A fitted model's guesses for known or invented materials.

ML-r2SCAN+rVV10 with HSE06 band edges gives Ta on Hf's site in Hf3ZrSe8 in R-3m (in the growth that favours it most) (remark: further charges may be stable) a defect formation energy at the valence band maximum (q = +1) of -0.09 eV.
ML-r2SCAN predicts that GePb₂ in I4/mcm, #140 has an energy of formation including the spin-orbit interaction of 0.16 eV atom⁻¹.
ML-r2SCAN+U gives LiTeP2O7 in P21 a phonon zero-point energy EZP of 89 meV atom⁻¹.
ML-r2SCAN predicts that RuMnBi in F-43m has a lattice vibrational free energy at 200 K of -5.0 meV atom⁻¹.
ML-r2SCAN gives Zn₁₆Co₄Cu₂₇Sn₈Pb₂ in P6̄2m, #189 a density of states at the Fermi level of 0.296 per eV per atom.
ML-r2SCAN shifted to the HSE06 gap gives Ca₂GeP₂ in R3, #146 a photovoltaic efficiency limit of a 0.5 μm film from direct optical transitions of 23.9 %.
ML-r2SCAN gives VCo₄Ga₃ in Im3̄m, #229 a bulk modulus B of 192 GPa.
ML-r2SCAN+rVV10 predicts that Ag₂BeSnTe₄ in I4̄, #82 has an average phonon frequency ⟨ω⟩ of 142 cm^-1.